Dy2SrS4 [Pnma, orthorhombic], pair of Dy_Sr and Sr_Dy antisite defects, charge: 0 by ML-r²SCAN+rVV10 => formation energy of a close antisite pair 1.62 eV
SrMgS2O8 [R-3, rhombohedral], pair of Mg_Sr and Sr_Mg antisite defects, charge: 0 by ML-DFT-r2SCAN => formation energy of a close antisite pair 2.42 eV
IrP4 [C2/c, monoclinic], pair of Ir_P and P_Ir antisite defects, charge: 0 by ML-DFT-r2SCAN => formation energy of a close antisite pair 3.59 eV
ZnIn15Ag2Au7 [Pmma], Au and In on each other's sites, charge: 0 by ML-DFT-r2SCAN => formation energy of a close antisite pair 0.47 eV
CdZn2Li [Fm-3m, cubic], pair of Li_Zn and Zn_Li antisite defects, charge: 0 by ML-DFT-r2SCAN => formation energy of a close antisite pair 0.12 eV
RhGe [Pnma, orthorhombic], pair of Ge_Rh and Rh_Ge antisite defects, charge: 0 by ML-DFT-r2SCAN => formation energy of a close antisite pair 3.07 eV
NbRuO4 [I41md, tetragonal], pair of Nb_Ru and Ru_Nb antisite defects, charge: 0 by ML-DFT-r2SCAN => formation energy of a close antisite pair -0.16 eV
Sc2Te3 [P-31c, trigonal], pair of Sc_Te and Te_Sc antisite defects, charge: 0 by ML-r²SCAN+rVV10 => formation energy of a close antisite pair 7.14 eV
YPdF6 [P-1], Y and Pd on each other's sites, charge: 0 by ML-DFT-r2SCAN => formation energy of a close antisite pair 1.47 eV
Pd6Sn2Ge [P-62m], Pd and Sn on each other's sites, charge: 0 by ML-DFT-r2SCAN => formation energy of a close antisite pair 2.03 eV
B3AlO6 [P-1, triclinic], pair of Al_B and B_Al antisite defects, charge: 0 by ML-DFT-r2SCAN => formation energy of a close antisite pair 1.72 eV
SnZnTeO6 [P321, trigonal], pair of Te_Zn and Zn_Te antisite defects, charge: 0 by ML-DFT-r2SCAN => formation energy of a close antisite pair 3.07 eV
Ga2Sc7Te2 [Imm2, orthorhombic], pair of Ga_Te and Te_Ga antisite defects, charge: 0 by ML-DFT-r2SCAN => formation energy of a close antisite pair 0.76 eV
ScBa2SbO6 [C2/m, monoclinic], pair of Ba_Sc and Sc_Ba antisite defects, charge: 0 by ML-DFT-r2SCAN => formation energy of a close antisite pair 5.10 eV
Co2YGe2 [P-3m1, trigonal], pair of Co_Ge and Ge_Co antisite defects, charge: 0 by ML-DFT-r2SCAN => formation energy of a close antisite pair 2.27 eV
Al3Ni5Mn4 [P3m1, trigonal], pair of Al_Ni and Ni_Al antisite defects, charge: 0 by ML-DFT-r2SCAN => formation energy of a close antisite pair 0.20 eV